ML estimates for known or invented materials (not calculations)

With ML-r2SCAN+rVV10, we obtain for Ta₂NbGa₃Co₃O₁₅ (space group Pccm) a magnetization M of 0.000 μ_B/atom.
With ML-DFT (r2SCAN), we obtain for SrGaZrN₃ (space group P3₁12) a magnetization M of 0.000 μ_B/atom.
Calculations on Ti3NbMg8 (space group I4/m) with ML-DFT (r2SCAN) yield a magnetization M of 0.001 μ_B/atom.
With ML-DFT (r2SCAN), we obtain for MoMn₃Re₄ (space group Cmc2₁) a magnetization M of 0.001 μ_B/atom.